Q: What does ML-HSE06 give for Ru2ZnMnO6 in P21/c?
A: The predicted bandgap energy is 1.21 eV.

Task: estimate the ML-HSE06 result for AgGeTaO5 in C2/c.
Answer: predicted bandgap energy 3.83 eV